Estimated by a model fitted to DFT

estimated r2SCAN+rVV10 gives I41md NbP(103) on C2/m Nb2Se(100) a work of separation of 2 J/m².
estimated r2SCAN+rVV10 gives a NaTl-type LiGa(110)/chalcopyrite ZnSnSb2(110) stack (remark: this method failed a lab check: work of separation) a work of separation of 1.5 J/m².
estimated r2SCAN+rVV10 predicts that a cubic TlBr(110)/trigonal CaMg2Sb2(0001) stack has a work of separation of 0.6 J/m².
estimated r2SCAN+rVV10 gives a cubic NbO(110)/bcc Na(111) stack a work of separation of 0.8 J/m².
estimated r2SCAN+rVV10 predicts that a tetragonal WSi2(001)/cubic MgPd(111) stack has a work of separation of 3.4 J/m².
estimated r2SCAN+rVV10 gives a cubic V3Ge(110)/half-Heusler LiZnP(110) stack (remark: this method failed a lab check: work of separation) a work of separation of 2.7 J/m².
estimated r2SCAN+rVV10 predicts that P6/mmm AlB2(0001) on Pm-3m TiRe(110) has a work of separation of 5.4 J/m².
estimated r2SCAN+rVV10 gives an orthorhombic LaRh(010)/hexagonal Ru7B3(10-10) stack a work of separation of 2.9 J/m².